Estimates for ideal, clean interfaces

With ML-r²SCAN+rVV10, we obtain for Pm-3m Ti3AlC(100) on C2/m Al2O3(100) (remark: this method failed a lab check: work of separation) a work of separation of 2.16 J/m². Calculations on the monoclinic MoO2(10-1)/Li2CeP2(0001) interface with ML-r²SCAN+rVV10 (remark: this method failed a lab check: work of separation) yield a work of separation of 0.89 J/m². Calculations on the Ag(110)/Cr2AlC(10-10) interface with ML-r²SCAN+rVV10 yield a work of separation of 1.74 J/m². Calculations on the Bi4Se3(0001)/Ba4As2O(001) interface with ML-r²SCAN+rVV10 (remark: this method failed a lab check: work of separation) yield a work of separation of 0.57 J/m². With ML-r²SCAN+rVV10, we obtain for the PtCoO2(0001)/ZnAs(001) interface (remark: this method failed a lab check: work of separation) a work of separation of 3.63 J/m². With ML-r²SCAN+rVV10, we obtain for the Mo3B2(201)/SrS(100) interface (remark: this method failed a lab check: work of separation) a work of separation of 1.06 J/m². Calculations on Pm-3m TiIr3(110) on F-43m GaSb(110) with ML-r²SCAN+rVV10 (remark: this method failed a lab check: work of separation) yield a work of separation of 2.99 J/m². Calculations on the YPt3(100)/Ba2ZnN2(110) interface with ML-r²SCAN+rVV10 (remark: this method failed a lab check: work of separation) yield a work of separation of 1.84 J/m².